Compound; Theory; Remark; Ec − EF at the interface [eV]
P63/mmc Zr(0001) on R3m BaTiO3(11-20); ML-r2SCAN+rVV10 with HSE06 band edges; this method failed a lab check; 0.2
Re (10-11) on InF3 (0001); ML-r2SCAN+rVV10 with HSE06 band edges; this method failed a lab check; 0.8
Os (0001) on Ag2SO4 (001); ML-r2SCAN+rVV10 with HSE06 band edges; this method failed a lab check; 1.4
YB12 (100) on SiO2 (100) [I-42d]; ML-r2SCAN+rVV10 with HSE06 band edges; this method failed a lab check; 3.1